Surrogate-model predictions

With ML-predicted HSE06, we obtain for a complex of oxygen substituting for carbon and copper at an interstitial site in 4H-SiC (space group P6_3mc, no. 186) (remark: shallow levels aren't counted) a transition level above valence band (+3/+1) of 0.9 eV.